Task: estimate the ML model of the study of adsorption in HSE06+D4 (starting from r2SCAN's structures) result for a (121)-oriented surface of Y₆GaSi₂ [Immm].
Answer: adsorption energy of H2O by HSE06+D4 -1.29 eV